Q: What does ML-HSE06 hybrid DFT give for ScBiO4 (Cmmm, No. 65)?
A: The electronic contribution to the dielectric constant is 4.70.

Task: estimate the ML-HSE06 hybrid DFT result for Fe2Cr2O9 (P-1).
Answer: electronic contribution to the dielectric constant 4.21

Q: What does ML-r2SCAN meta-GGA give for ZnAl2O4 (Imma)?
A: The clamped-ion permittivity ε_∞ computed with the r2SCAN functional is 3.30.

Q: What does ML-r2SCANh give for tin niobate (Cc, No. 9)?
A: The electronic contribution to the dielectric constant is 5.62.

Task: estimate the ML-HSE06 hybrid DFT result for CdMgS2 (P3m1, No. 156).
Answer: electronic contribution to the dielectric constant 4.43

Task: estimate the ML-r2SCAN+rVV10 and HSE06 result for Pb2OsCs2BrCl9 (P21/m, No. 11).
Answer: electronic contribution to the dielectric constant 3.70

Task: estimate the ML-HSE06 hybrid DFT result for orthorhombic lutetium chromite.
Answer: electronic contribution to the dielectric constant 4.65

Task: estimate the ML-r2SCAN meta-GGA result for Ag6Mo2O7IF3 (P3m1).
Answer: electronic contribution to the dielectric constant 4.81

Task: estimate the ML-HSE06 hybrid DFT result for Ta2Ca2GeN6 (P21, No. 4).
Answer: electronic contribution to the dielectric constant 5.66

Q: What does ML-HSE06 hybrid DFT give for Sr2ZnAsClO5 (P1)?
A: The electronic contribution to the dielectric constant is 3.04.

Q: What does ML-r2SCAN and r2SCAN+rVV10 give for TaCs3Po2Se2 (P4bm, No. 100)?
A: The electronic contribution to the dielectric constant is 4.19.

Task: estimate the ML-HSE06 hybrid DFT result for MoMn5O11 (Cm, No. 8).
Answer: electronic contribution to the dielectric constant 5.94

Q: What does ML-HSE06 hybrid DFT give for NaMgPS4·6H2O (Pmn21, No. 31)?
A: The electronic contribution to the dielectric constant is 2.63.

Task: estimate the ML-r2SCAN and r2SCAN+rVV10 result for Li3TaS4 (P-43m).
Answer: electronic contribution to the dielectric constant 3.11

Q: What does ML-HSE06 hybrid DFT give for K3Gd2FP4O14 (P-1)?
A: The electronic contribution to the dielectric constant is 2.56.

Task: estimate the ML-HSE06 hybrid DFT result for MnZn3O4 (Pmn21, No. 31).
Answer: electronic contribution to the dielectric constant 3.84

Task: estimate the ML-r2SCAN meta-GGA result for Ag2Tl2GeTe4 (Fmm2, No. 42).
Answer: clamped-ion permittivity ε_∞ computed with the r2SCAN functional 13.5

Q: What does ML-r2SCAN meta-GGA give for ScNaK2Cl6 (Fm-3m, No. 225)?
A: The clamped-ion permittivity ε_∞ computed with the r2SCAN functional is 2.70.

Task: estimate the ML-r2SCAN meta-GGA result for MgAlBO4 (R3m).
Answer: clamped-ion permittivity ε_∞ computed with the r2SCAN functional 2.82

Task: estimate the ML-HSE06 hybrid DFT result for BaSi(BO3)2 (R-3c).
Answer: electronic contribution to the dielectric constant 2.94

Q: What does ML-HSE06, on the structure from r2SCAN give for WMo3Hf8O28 (R3m, No. 160)?
A: The ion-clamped dielectric constant from the HSE06 hybrid functional is 3.90.

Task: estimate the ML-r2SCAN meta-GGA result for CsRbAl2Sb2O9 (P-1).
Answer: electronic contribution to the dielectric constant 2.75

Q: What does ML-HSE06, on the structure from r2SCAN give for K5Cu3O4 (P21)?
A: The electronic contribution to the dielectric constant is 2.96.

Q: What does ML-r2SCAN meta-GGA give for NaSr3Be3(AlO3)3F4 (R3m)?
A: The electronic contribution to the dielectric constant is 2.56.

Q: What does ML-HSE06 hybrid DFT give for NaC2O3N2H3 (P21/m)?
A: The electronic contribution to the dielectric constant is 2.79.

Task: estimate the ML-HSE06 hybrid DFT result for CaLi2C3 (I4/mmm, No. 139).
Answer: electronic contribution to the dielectric constant 5.28

Task: estimate the ML-HSE06 hybrid DFT result for Ba2PbO3 (P-1).
Answer: electronic contribution to the dielectric constant 4.05

Task: estimate the ML-r2SCAN and HSE06 result for BiSO3F (P21/m, No. 11).
Answer: electronic contribution to the dielectric constant 3.35

Q: What does ML-HSE06 hybrid DFT give for CaBa4O5 (I4/m, No. 87)?
A: The electronic contribution to the dielectric constant is 3.69.

Q: What does ML-r2SCAN meta-GGA give for actinium oxychloride (R-3m, No. 166)?
A: The clamped-ion permittivity ε_∞ computed with the r2SCAN functional is 3.53.

Q: What does ML-r2SCAN meta-GGA give for AlLuSeS2 (R3m, No. 160)?
A: The electronic contribution to the dielectric constant is 5.39.

Q: What does ML-r2SCAN meta-GGA give for magnesium silicon diphosphide (Pbca, No. 61)?
A: The electronic contribution to the dielectric constant is 7.78.